Values estimated by a neural network for possibly hypothetical materials.

Crystal & Symmetry & Method & Electron band mass [m₀] \\
\hline
triclinic C$_{14}$H$_{12}$N$_{8}$S$_{4}$ & P$\bar{1}$ & ML-r²SCAN+rVV10 & 4.4 \\
C10H9N3OS & P-1 & ML-r²SCAN+rVV10 & 5.7 \\
rhombohedral Ca$_{7}$SBr$_{12}$ & R$\bar{3}$ & ML-r²SCAN+rVV10 & 0.78 \\
cubic Ba10SnSb7TeAu2 & P213, No. 198 & ML-r²SCAN & 4.1 \\
monoclinic BaGa$_{4}$O$_{7}$ & C2/c & ML-r²SCAN & 0.36 \\
cubic Hg$_{2}$PF & Fd$\bar{3}$m & ML-r²SCAN & 0.179 \\
trigonal Fr$_{2}$TeF$_{6}$ & P$\bar{3}$m1 & ML-r²SCAN & 1.79 \\
orthorhombic Mg$_{4}$B$_{2}$S$_{6}$O$_{25}$ & Fdd2 & ML-r²SCAN+rVV10 & 0.58 \\